K9MnCr3Br19 (space group R3c) / ML-HSE / estimated Eg: 2.60 eV
amorphous Bi59Sb8Se33 / ML-r2SCAN+rVV10 (remark: a learned potential made the glass) / E-modulus: 27.6 GPa
Sc3Rh2 (space group R-3) / ML-r²SCAN / ρ(300 K): 105 μΩ·cm
RbNa2CuS2 (space group P2/m) / ML-r2SCAN+rVV10 / hole mass: 2.49 m_0